Estimated by a model fitted to DFT

[estimated HSE06] ferroelectric orthorhombic HfO2, La–O complex (La_Hf–O_Hf): association energy (La_Hf′ + O_Hf× → (La_Hf-O_Hf)′, positive if bound) = 0.87 eV